Learned estimates of DFT results (not simulated directly)

| Compound | Space group | Functional | Stiffness coefficient c13 [GPa] |
|---|---|---|---|
| ScPdNiCa | P1 | ML-DFT (r2SCAN) | 53 |
| SbTaPd | P4/nmm | ML-DFT (r2SCAN) | 95 |
| Sc₇Ir₂Te₂ | Imm2 | ML-DFT (r2SCAN) | 61 |
| Ce₂Pd₄Zn₃ | C2/m | ML-DFT (r2SCAN) | 74 |
| Sr₃Ca₃Sb₆PdRu₆ | I4/mmm | ML-r2SCAN+rVV10 | 39 |
| NNi₄Ga₅ | P4/mmm | ML-DFT (r2SCAN) | 146 |
| Cu₄ZnAl₃ | R-3m | ML-DFT (r2SCAN) | 72 |
| germanium ditelluride | Fdd2 | ML-r2SCAN+rVV10 | 12 |
| Y₃Au₂Cu | P4/mmm | ML-DFT (r2SCAN) | 65 |
| Sc₂Ru₄Al₃ | P-3m1 | ML-DFT (r2SCAN) | 106 |
| PdAs₂O₇ | P2₁ | ML-r2SCAN+U | 51 |
| VCr₂Ag₉ | P4/mmm | ML-DFT (r2SCAN) | 90 |
| Ti₆SbBi₂ | P-62m | ML-DFT (r2SCAN) | 78 |
| Mg7Mn3Pd28Rh2 | P4/mmm | ML-DFT (r2SCAN) | 130 |
| MnCo5Al6 | Cmmm | ML-DFT (r2SCAN) | 112 |
| ZrPdFeCu | I-4m2 | ML-DFT (r2SCAN) | 121 |